- Bi2SiSe4 (space group R-3m): ML-r2SCAN+rVV10 density 6.93 g/cm³
- HfPd3Zn2 (space group P-3m1): ML-DFT-r2SCAN density 11.4 g/cm³